compound & functional & remark & effective work function [eV] \\
\hline
a-ZrO₂ covered by largely disordered Al₃Ni, interfacial oxygen 2 nm⁻² & ML-r2SCAN meta-GGA & a learned potential made the glass; this method failed a lab check & 3.55 \\
Bi3Nb on amorphous ZrO2 & ML-r2SCAN meta-GGA & a learned potential made the glass; this method failed a lab check & 4.36 \\
a-HfO₂ covered by PtTl & ML-r2SCAN meta-GGA & a learned potential made the glass; this method failed a lab check & 4.22 \\
a-HfO₂ covered by Pt₃Ba & ML-r2SCAN meta-GGA & a learned potential made the glass; this method failed a lab check & 3.77 \\